At the ML-r²SCAN+rVV10 level, Ta–As glass (77 at.% Ta and 23 at.% As) (remark: a learned potential made the glass) shows an E_form of -0.17 eV/atom.

At the ML-r²SCAN+rVV10 level, amorphous Ge–As–Te (58 at.% Ge, 14 at.% As and 28 at.% Te) (remark: a learned potential made the glass) shows an E_form of 0.11 eV/atom.

At the ML-r²SCAN+rVV10 level, amorphous silicon tungsten lanthanum oxide (W/(Si+W+La) = 0.16, La/(Si+W+La) = 0.14) (remark: a learned potential made the glass) shows an E_form of -2.91 eV/atom.

At the ML-r²SCAN+rVV10 level, amorphous zinc hafnium oxide (Hf/(Zn+Hf) = 0.4) (remark: a learned potential made the glass) shows an E_form of -2.60 eV/atom.

At the ML-r²SCAN+rVV10 level, amorphous indium tin zirconium silicon oxide (Sn/(In+Sn+Zr+Si) = 0.25, Zr/(In+Sn+Zr+Si) = 0.13, Si/(In+Sn+Zr+Si) = 0.1) (remark: a learned potential made the glass) shows an E_form of -2.16 eV/atom.

According to ML-r²SCAN+rVV10, amorphous Y35B29H36 at 2.081 g/cm³ (remark: a learned potential made the glass) has an E_form of -0.51 eV/atom.

According to ML-r²SCAN+rVV10, a-SiBN:H (7 at.% Si, 19 at.% B, 36 at.% N and 38 at.% H, 1.727 g/cc) (remark: a learned potential made the glass) has an E_form of -0.73 eV/atom.

At the ML-r²SCAN+rVV10 level, amorphous Ge–As–S (21 at.% Ge, 43 at.% As and 36 at.% S) (remark: a learned potential made the glass) shows an E_form of -0.07 eV/atom.

According to ML-r²SCAN+rVV10, amorphous magnesium gallium tin oxide (Ga/(Mg+Ga+Sn) = 0.25, Sn/(Mg+Ga+Sn) = 0.12) (remark: a learned potential made the glass) has an E_form of -2.46 eV/atom.

According to ML-r²SCAN+rVV10, amorphous Ge–Te–S (28 at.% Ge, 28 at.% Te and 44 at.% S) (remark: a learned potential made the glass) has an E_form of -0.16 eV/atom.

At the ML-r2SCAN meta-GGA level, Cu–Sr–Co–Mg glass (36 at.% Cu, 33 at.% Sr, 17 at.% Co and 14 at.% Mg) (remark: a learned potential made the glass) shows an E_form of 0.09 eV/atom.

At the ML-r2SCAN meta-GGA level, amorphous Fe54Ni39P7 (remark: a learned potential made the glass) shows an E_form of -0.02 eV/atom.

At the ML-r²SCAN+rVV10 level, amorphous Al83H17 at 2.624 g/cm³ (remark: a learned potential made the glass) shows an E_form of 0.12 eV/atom.

At the ML-r²SCAN+rVV10 level, amorphous Si29Se43Te28 (remark: a learned potential made the glass) shows an E_form of -0.23 eV/atom.

At the ML-r2SCAN meta-GGA level, amorphous Co–Si–P (53 at.% Co, 31 at.% Si and 16 at.% P) (remark: a learned potential made the glass) shows an E_form of -0.25 eV/atom.

According to ML-r²SCAN+rVV10, amorphous Ag–Se (26 at.% Ag and 74 at.% Se) (remark: a learned potential made the glass) has an E_form of 0.04 eV/atom.

According to ML-r²SCAN+rVV10, amorphous Ge–Se–S (4 at.% Ge, 14 at.% Se and 82 at.% S) (remark: a learned potential made the glass) has an E_form of 0.05 eV/atom.

At the ML-r²SCAN+rVV10 level, amorphous aluminum zinc oxide (Zn/(Al+Zn) = 0.09) (remark: a learned potential made the glass) shows an E_form of -3.11 eV/atom.

At the ML-r²SCAN+rVV10 level, amorphous hafnium magnesium tellurium oxide (Mg/(Hf+Mg+Te) = 0.26, Te/(Hf+Mg+Te) = 0.18) (remark: a learned potential made the glass) shows an E_form of -3.07 eV/atom.

According to ML-r²SCAN+rVV10, amorphous aluminum lanthanum yttrium oxide (Al₀.₆La₀.₂₁Y₀.₁₉O₁.₅) (remark: a learned potential made the glass) has an E_form of -3.48 eV/atom.

According to ML-r²SCAN+rVV10, amorphous Si–Sb–Se (26 at.% Si, 18 at.% Sb and 56 at.% Se) (remark: a learned potential made the glass) has an E_form of -0.28 eV/atom.

At the ML-r²SCAN+rVV10 level, amorphous Si54Ti22B19Zn5 oxide (remark: a learned potential made the glass) shows an E_form of -2.90 eV/atom.

According to ML-r²SCAN+rVV10, amorphous silicon boron yttrium lanthanum oxide (B/(Si+B+Y+La) = 0.22, Y/(Si+B+Y+La) = 0.14, La/(Si+B+Y+La) = 0.08) (remark: a learned potential made the glass) has an E_form of -3.07 eV/atom.

At the ML-r²SCAN+rVV10 level, amorphous Sb59In11Se30 (remark: a learned potential made the glass) shows an E_form of -0.10 eV/atom.

According to ML-r²SCAN+rVV10, amorphous tantalum silicon hafnium oxide (Si/(Ta+Si+Hf) = 0.33, Hf/(Ta+Si+Hf) = 0.25) (remark: a learned potential made the glass) has an E_form of -3.14 eV/atom.

According to ML-r²SCAN+rVV10, amorphous Si41Cu40Ba19 oxynitride with 46% N (remark: a learned potential made the glass) has an E_form of -1.72 eV/atom.

At the ML-r²SCAN+rVV10 level, amorphous magnesium titanium silicon oxide (Ti/(Mg+Ti+Si) = 0.24, Si/(Mg+Ti+Si) = 0.15) (remark: a learned potential made the glass) shows an E_form of -3.08 eV/atom.

At the ML-r²SCAN+rVV10 level, amorphous tungsten zinc silicon magnesium oxide (Zn/(W+Zn+Si+Mg) = 0.33, Si/(W+Zn+Si+Mg) = 0.21, Mg/(W+Zn+Si+Mg) = 0.09) (remark: a learned potential made the glass) shows an E_form of -2.30 eV/atom.

According to ML-r²SCAN+rVV10, amorphous Al–H (48 at.% Al and 52 at.% H, 2.170 g/cm3) (remark: a learned potential made the glass) has an E_form of -0.05 eV/atom.

At the ML-r²SCAN+rVV10 level, amorphous P–C–H (56 at.% P, 20 at.% C and 24 at.% H, 1.954 g/cm3) (remark: a learned potential made the glass) shows an E_form of 0.16 eV/atom.

According to ML-r²SCAN+rVV10, amorphous Ge–Sb–Te (49 at.% Ge, 21 at.% Sb and 30 at.% Te) (remark: a learned potential made the glass) has an E_form of 0.11 eV/atom.

At the ML-r²SCAN+rVV10 level, amorphous tantalum bismuth niobium oxide (Bi/(Ta+Bi+Nb) = 0.16, Nb/(Ta+Bi+Nb) = 0.05) (remark: a learned potential made the glass) shows an E_form of -2.83 eV/atom.